These calculated values have been blurred a little, so none is exact

Crystal & Symmetry & Case & Method & Remark & Result \\
\hline
diamond cubic Si & - & Ga–Au complex (Ga$_{\mathrm{Si}}$–Au$_{\mathrm{Si}}$) & approximate HSE06 hybrid DFT & - & complex binding energy ((Au$_{\mathrm{Si}}$-Ga$_{\mathrm{Si}}$)$^{2-}$ formed from Au$_{\mathrm{Si}}^{1-}$ + Ga$_{\mathrm{Si}}^{1-}$, > 0 is attractive) -0.06 eV \\
beta-Ga$_2$O$_3$ & - & Zn–Zn complex (Zn$_{\mathrm{Ga}}$–Zn$_{\mathrm{Ga}}$) & approximate HSE06 hybrid DFT & the host may rearrange around Zn_Ga–Zn_Ga(+1) & complex binding energy ((Zn$_{\mathrm{Ga}}$-Zn$_{\mathrm{Ga}}$)$^{1+}$ formed from Zn$_{\mathrm{Ga}}^{0}$ + Zn$_{\mathrm{Ga}}^{1+}$, > 0 is attractive) 0.52 eV \\
monoclinic HfO$_2$ & - & Nb–Ba complex (Nb$_{\mathrm{Hf}}$–Ba$_{\mathrm{Hf}}$) & approximate HSE06 hybrid DFT & - & (2-/1-) thermodynamic transition level below the conduction band edge 1.21 eV \\
alpha-Al2O3 & R-3c & Ge on Al's site next to N on O's site & approximate HSE06 hybrid DFT & - & complex binding energy ((Ge$_{\mathrm{Al}}$-N$_{\mathrm{O}}$)$^{2+}$ formed from Ge$_{\mathrm{Al}}^{1+}$ + N$_{\mathrm{O}}^{1+}$, > 0 is attractive) -0.12 eV \\
ordered Hf$_{0.5}$Zr$_{0.5}$O$_2$ & Pc & Y–Ti complex (Y$_{\mathrm{Zr}}$–Ti$_{\mathrm{Hf}}$), atomically ordered alloy & approximate HSE06 hybrid DFT & the host may rearrange around Ti_Hf–Y_Zr(+1) & (0/1+) thermodynamic transition level below the conduction band edge 4.93 eV \\
alpha-quartz SiO2 & P3221 & interstitial F & approximate HSE06 hybrid DFT & F_i(+1) can rearrange into a lower defect; F_i can rearrange into a lower defect & (0/1+) thermodynamic transition level above the valence band edge 0.84 eV \\
orthorhombic NiSi & - & H$_{\mathrm{i}}$ diffusion & approximate r2SCAN meta-GGA & - & E$_{mig}$ along [0 1 0] 0.49 eV \\
wurtzite GaN & - & Ta$_{\mathrm{i}}$ diffusion, triply positive & approximate HSE06 hybrid DFT & In r2SCAN a form with the displaced host atom further from the guest, or the host further rearranged, lies up to 0.2 eV below the lowest compact form & migration barrier within the (0 0 1) plane 1.41 eV \\
rutile GeO$_2$ & - & Mo$_{\mathrm{i}}$ diffusion, doubly positive, unpaired electrons: 2 & approximate r2SCAN meta-GGA & - & E$_{mig}$ along [0 0 1] 2.13 eV \\
cubic diamond (C) & - & As–Al complex (As$_{\mathrm{C}}$–Al$_{\mathrm{C}}$) & approximate HSE06 hybrid DFT & - & complex binding energy ((Al$_{\mathrm{C}}$-As$_{\mathrm{C}}$)$^{0}$ formed from Al$_{\mathrm{C}}^{1-}$ + As$_{\mathrm{C}}^{1+}$, > 0 is attractive) 0 eV \\
wurtzite AlN & P6$_3$mc & Zr–Zn complex (Zr$_{\mathrm{Al}}$–Zn$_{\mathrm{Al}}$) & approximate HSE06 hybrid DFT & - & complex binding energy ((Zn$_{\mathrm{Al}}$-Zr$_{\mathrm{Al}}$)$^{1-}$ formed from Zn$_{\mathrm{Al}}^{1-}$ + Zr$_{\mathrm{Al}}^{0}$, > 0 is attractive) 0.25 eV \\
4H-SiC & - & Sc–Mg complex (Sc$_{\mathrm{Si}}$–Mg$_{\mathrm{Si}}$) & approximate HSE06 hybrid DFT & - & complex binding energy ((Mg$_{\mathrm{Si}}$-Sc$_{\mathrm{Si}}$)$^{3-}$ formed from Mg$_{\mathrm{Si}}^{2-}$ + Sc$_{\mathrm{Si}}^{1-}$, > 0 is attractive) -0.63 eV \\
zinc-blende ZnSe & - & migration of the S$_{\mathrm{Se}}$–V$_{\mathrm{Se}}$ pair, net charge 0 & approximate r2SCAN meta-GGA & - & 3D migration barrier 2.07 eV \\
sinoite (Si$_2$N$_2$O) & - & Al–Al complex (Al$_{\mathrm{Si}}$–Al$_{\mathrm{Si}}$) & approximate HSE06 hybrid DFT & - & complex binding energy ((Al$_{\mathrm{Si}}$-Al$_{\mathrm{Si}}$)$^{2-}$ formed from Al$_{\mathrm{Si}}^{1-}$ + Al$_{\mathrm{Si}}^{1-}$, > 0 is attractive) -1.04 eV \\
hexagonal La$_2$O$_3$ & - & Si–F complex (Si$_{\mathrm{La}}$–F$_{\mathrm{O}}$) & approximate HSE06 hybrid DFT & - & complex binding energy ((F$_{\mathrm{O}}$-Si$_{\mathrm{La}}$)$^{2+}$ formed from F$_{\mathrm{O}}^{1+}$ + Si$_{\mathrm{La}}^{1+}$, > 0 is attractive) 0.07 eV \\
baddeleyite (ZrO$_2$) & - & F–Cl complex (F$_{\mathrm{O}}$–Cl$_{\mathrm{O}}$) & approximate HSE06 hybrid DFT & - & (0/1+) thermodynamic transition level above the valence band edge 4.95 eV \\